* Y in the Pt matrix (T = 550 K): ML-DFT (r2SCAN) Gibbs energy of GB segregation -0.7 eV
* Cd in Ir at 650 K: ML-DFT (r2SCAN) Gibbs energy of GB segregation -0.8 eV
* Tc in Ni at 600 K: ML-DFT (r2SCAN) Gibbs energy of GB segregation -0.2 eV
* Sn in the Ti matrix (T = 550 K): ML-DFT (r2SCAN) Gibbs energy of GB segregation -0.2 eV